compound & method & remark & Young modulus [GPa] \\
\hline
amorphous La64Ti28Si8 oxide & ML-r²SCAN+rVV10 & a learned potential made the glass & 87 \\